Estimates, from a fitted model

Columns: ML-estimated Debye temperature θ_D [K]; ML-estimated thermal conductivity k [W/(m K)]; ML-estimated formation enthalpy [eV per atom]; ML-estimated volume per atom [Å³ per atom]
Mg8Gd4Ge7 | 340 3.25 -0.61 21.7
NiNa2H2Cl4O | 260 1.45 -1.4 17.53
FeRb10Ge2As7 | 150 0.87 -0.50 33.9
Rh15La2S15 | 340 3.41 -0.71 16.21
MnLu2C4 | 410 5.7 -0.38 12.23
BaSi3 | 340 8.9 -0.35 23.4
SrCu3Ru4O12 | 500 6.0 -1.3 10.39
GdCo2P2 | 410 18.5 -1.0 14.29
scandium(III) iodide | 130 1.24 -1.4 38.3
NiYb | 200 24.2 -0.34 18.94